Machine-learning estimates for possibly hypothetical materials (not simulated directly).

NbHf7Zn16O32 in C2/m by ML-HSE => predicted band gap 1.6 eV
Sc2Ge5Te9 in P31m by ML-HSE => predicted band gap 0.5 eV
MnMgNO in P321 by ML-DD-r2SCANH with spin-orbit coupling => predicted band gap 1.5 eV
Cs4IrO4 in I4/m by ML-HSE => predicted band gap 2.4 eV
In2BiBaS6 in Cc by ML-HSE => predicted band gap 1.4 eV
O16H26N2In2 in P-1 by ML-HSE => predicted band gap 5.5 eV
(H3O)Cd(HBr)Br2F in P-1 by ML-HSE => predicted band gap 4.1 eV
NaSr2CaH12Ir2 in Cc by ML-HSE => predicted band gap 1.2 eV
PrGaO3 in C2/m by ML-GW (G₀W₀@r2SCAN) (remark: 4f levels left out) => predicted band gap 5.6 eV
LiSi2Sb3 in Pnma by ML-HSE => predicted band gap 0.6 eV
PF3·HF in P-1 by ML-HSE => predicted band gap 9.0 eV
GaSbO4 in I41/a by ML-DD-r2SCANH with spin-orbit coupling => predicted band gap 3.8 eV
HfSb2O7 in P2_12_12_1 by ML-HSE => predicted band gap 3.6 eV
ordered Mg0.75Cd0.25Sc2Se4 in P-4m2 by an ML model of an optimally tuned hybrid with spin-orbit coupling => predicted band gap 2.3 eV
GeF2 in C2/c by ML-DD-RSH-CAM with spin-orbit coupling => predicted band gap 6.5 eV
RaSe2SnS4 in Pban by ML-HSE => predicted band gap 2.1 eV